# ML estimates for possibly hypothetical materials (not calculations)

According to ML-HSE06 + spin-orbit coupling, the interface of InPSb (50% Sb) with InAlAs (56.25% In), (001) orientation, at the in-plane lattice constant of GaSb (remark: this method failed a lab check) has a conduction band offset of the second layer with respect to the first layer of 0.03 eV.

At the ML-HSE06 + spin-orbit coupling level, the interface of In0.5625Al0.0625Ga0.375As with InGaP (37.5% In), (001) orientation, at the in-plane lattice constant of InP (remark: this method failed a lab check) shows a conduction band offset of the second layer with respect to the first layer of 0.48 eV.

According to ML-HSE06 + spin-orbit coupling, the interface of Si0.75Ge0.125Sn0.125 with SiGe (53.125% Ge), (001) orientation, at the in-plane lattice constant of Si (remark: this method failed a lab check) has a conduction band offset of the second layer with respect to the first layer of 0.18 eV.

According to ML-HSE06 + spin-orbit coupling, the interface of InAlAs (68.75% In) with GaAsSb (62.5% Sb), (001) orientation, at the in-plane lattice constant of InP (remark: this method failed a lab check) has a conduction band offset of the second layer with respect to the first layer of 0.28 eV.

At the ML-HSE06 + spin-orbit coupling level, the interface of In0.1875Al0.0625Ga0.75N with AlGaN (6.25% Al), (0001) orientation, at the in-plane lattice constant of GaN (remark: this method failed a lab check) shows a conduction band offset of the second layer with respect to the first layer of 0.52 eV.

At the ML-HSE06 + spin-orbit coupling level, the interface of AlSb with GaP, (110) orientation, at the in-plane lattice constant of InSb (remark: this method failed a lab check) shows a conduction band offset of the second layer with respect to the first layer of -1.50 eV.

According to ML-HSE06 + spin-orbit coupling, GaSb/In0.5Al0.5As0.5P0.5 on InP(001) (remark: this method failed a lab check) has a conduction band offset of the second layer with respect to the first layer of -0.15 eV.

According to ML-HSE06 + spin-orbit coupling, the interface of InGaN (6.25% In) with In0.0625Al0.1875Ga0.75N, (0001) orientation, at the in-plane lattice constant of GaN (remark: this method failed a lab check) has a conduction band offset of the second layer with respect to the first layer of 0.21 eV.

According to ML-HSE06 + spin-orbit coupling, the interface of MgSe with AlGaAs (25% Al), (001) orientation, at the in-plane lattice constant of In0.275Al0.725As (remark: this method failed a lab check) has a conduction band offset of the second layer with respect to the first layer of -0.36 eV.

According to ML-HSE06 + spin-orbit coupling, the interface of InGaAs (50% In) with In0.6875Al0.0625Ga0.25As, (001) orientation, at the in-plane lattice constant of In0.25Al0.75As (remark: this method failed a lab check) has a conduction band offset of the second layer with respect to the first layer of -0.07 eV.

At the ML-HSE06 + spin-orbit coupling level, In0.625Al0.375As0.5625P0.4375/Si0.21875Ge0.65625Sn0.125 on GaAs(110) (remark: this method failed a lab check) shows a conduction band offset of the second layer with respect to the first layer of -0.19 eV.

At the ML-HSE06 + spin-orbit coupling level, the interface of GaSb with In0.0625Al0.9375As0.125Sb0.875, (001) orientation, at the in-plane lattice constant of In0.3125Ga0.6875Sb (remark: this method failed a lab check) shows a conduction band offset of the second layer with respect to the first layer of 0.53 eV.

According to ML-HSE06 + spin-orbit coupling, Ge0.96875Sn0.03125/In0.0625Ga0.9375As on Si0.53125Ge0.46875(001) (remark: this method failed a lab check) has a conduction band offset of the second layer with respect to the first layer of -0.07 eV.

At the ML-HSE06 + spin-orbit coupling level, the interface of In0.3125Ga0.6875As0.75Sb0.25 with InP, (001) orientation, at the in-plane lattice constant of In0.25Al0.75As (remark: this method failed a lab check) shows a conduction band offset of the second layer with respect to the first layer of 0.11 eV.

At the ML-HSE06 + spin-orbit coupling level, the interface of InGaAs (93.75% In) with InGaP (37.5% In), (001) orientation, at the in-plane lattice constant of InP (remark: this method failed a lab check) shows a conduction band offset of the second layer with respect to the first layer of 0.67 eV.

At the ML-HSE06 + spin-orbit coupling level, In0.75Al0.0625Ga0.1875As/In0.375Al0.625As0.6875P0.3125 on InP(110) (remark: this method failed a lab check) shows a conduction band offset of the second layer with respect to the first layer of 0.70 eV.